README: all listed values are machine-learned estimates of what the stated method would give and should not be cited as calculations or measurements. Some random noise has been added.

ML-estimated HSE06 pair binding strength (energy by which the neutral pair lies below its separate neutral constituents) for Al occupying one In site directly beside an extra Ru atom between lattice sites in bixbyite In2O3: about 0.72 eV.
We report the ML-estimated HSE06 binding energy (drop in energy from two distant neutral defects to one neutral pair) for a vacancy left by a missing S atom immediately neighbouring Se substituting for S in monolayer MoS2 as about 0.6 eV.
In this work, the pair dissociation energy (energy needed to split the neutral pair into isolated neutral defects) for the Ti_Sc substitutional defect and a vacancy on the Sc sublattice side by side in bixbyite Sc2O3 at the ML-estimated HSE06 level is 3.9 eV.
[ML-estimated HSE06] The defect-defect binding energy for the 1NN complex of Y substituting for Mo with the Se vacancy in monolayer MoSe2 (remark: all defects neutral) is about 1.7 eV.
According to ML-estimated HSE06, the defect-pair binding energy (all species neutral, positive for attraction) for the 1NN complex of Zn at a site normally held by W with a single Sc adatom in monolayer WSe2 equals about 4.46 eV.
Evaluating the pair binding energy for the Nb interstitial directly beside an extra Au atom between lattice sites in InGaAs2 (P-4m2) (remark: all defects neutral) with ML-estimated HSE06 gives 0.3 eV.
